Machine-learning estimates, not calculations

formula	theory	remark	result
tetragonal Ti₂N (110)/hexagonal Cd (0001) stack	ML-predicted r2SCAN+rVV10	-	work of interfacial separation 2.67 J/m2
α-Al (110)/tetragonal ZrAl₃ (101) stack	ML-predicted r2SCAN+rVV10	-	work of interfacial separation 2.37 J/m2
Pnnm Zr2Se(110) on Cmcm TiSi2(010)	ML-predicted r2SCAN+rVV10	-	work of interfacial separation 3.69 J/m2
cubic RuAl (111)/cubic CaSe (100) stack	ML-predicted r2SCAN+rVV10	this method failed a lab check: work of separation	work of interfacial separation 1.48 J/m2
hexagonal InGaO₃ (101̄0)/orthorhombic RuSb₂ (010) stack	ML-predicted r2SCAN+rVV10	-	work of interfacial separation 0.81 J/m2
I4/mmm TiGa3(112) on I4/mmm TiAl3(101)	ML-predicted r2SCAN+rVV10	-	work of interfacial separation 2.96 J/m2
orthorhombic Co₂Si (100)/α-Ta (100) stack	ML-predicted r2SCAN+rVV10	-	work of interfacial separation 6.05 J/m2
P63/mcm Zr5Si3(0001) on P63/mmc Cd(0001)	ML-predicted r2SCAN+rVV10	-	work of interfacial separation 2.3 J/m2
Fd-3m ZnAl2O4(100) on Immm K2PtS2(011)	ML-predicted r2SCAN+rVV10	-	work of interfacial separation 0.98 J/m2
cubic BaSnO₃ (100)/tetragonal AgLaOS (102) stack	ML-predicted r2SCAN+rVV10	-	work of interfacial separation 1.6 J/m2
Pm-3m RuAl(110) on P-3m1 PtSe2(0001)	ML-predicted r2SCAN+rVV10	-	work of interfacial separation 1.51 J/m2
P63/m Nb3S4(10-10) on Fm-3m SrCl2(110)	ML-predicted r2SCAN+rVV10	this method failed a lab check: work of separation	work of interfacial separation 0.99 J/m2
α-W (111)/cubic AlAs (110) stack	ML-predicted r2SCAN+rVV10	this method failed a lab check: work of separation	work of interfacial separation 2.99 J/m2
AlB2-type ThNi₂ (0001)/hexagonal BaAg₅ (0001) stack	ML-predicted r2SCAN+rVV10	-	work of interfacial separation 2.45 J/m2
cubic TlBr (110)/orthorhombic perovskite NaMgF₃ (010) stack	ML-predicted r2SCAN+rVV10	-	work of interfacial separation 0.35 J/m2
Cr (110)/C40-structured NbSi₂ (0001)	ML-predicted r2SCAN+rVV10	this method has passed no lab check, and failed one on pairs that react	work of separation (WoS) 4.41 J/m2
cubic TaN (100)/B2 TiRe (100) stack	ML-predicted r2SCAN+rVV10	-	work of interfacial separation 6.95 J/m2
Fm-3m TaN(100) on Fm-3m ScN(100)	ML-predicted r2SCAN+rVV10	this method failed a lab check: work of separation	work of interfacial separation 4.06 J/m2
P4/mmm FePt(101) on I-42d AgInSe2(110)	ML-predicted r2SCAN+rVV10	this method failed a lab check: work of separation	work of interfacial separation 1.53 J/m2
P63/mmc Hf(10-10) on I41/amd NbBO4(110)	ML-predicted r2SCAN+rVV10	this method failed a lab check: work of separation	work of interfacial separation 3.23 J/m2
tetragonal TiGa₃ (001)/cubic SrTe (100) stack	ML-predicted r2SCAN+rVV10	this method failed a lab check: work of separation	work of interfacial separation 0.75 J/m2
AuCu3-type TmIn₃ (100)/cubic MgTe₂ (100) stack	ML-predicted r2SCAN+rVV10	this method failed a lab check: work of separation	work of interfacial separation 1.41 J/m2
rock-salt InTe (100)/hexagonal Co (0001) stack	ML-predicted r2SCAN+rVV10	-	work of interfacial separation 1.69 J/m2
hexagonal Na₃P (0001)/rhombohedral RbSmSe₂ (101̄4) stack	ML-predicted r2SCAN+rVV10	-	work of interfacial separation 0.49 J/m2